# Estimates from a network trained on simulations for possibly hypothetical materials (not first-principles results)

ML-r²SCAN gives crystalline AgIr in contact with a-HfO₂ (remark: a learned potential made the glass) a work of separation W_sep without relaxation of 1.09 J m⁻².